Surrogate-model predictions

{"formula": "Mo(110) [Im-3m] on a HfSi(110) [Pnma] substrate", "xc": "ML-estimated r2SCAN+rVV10", "work of separation W_sep [J m⁻²]": 4.02}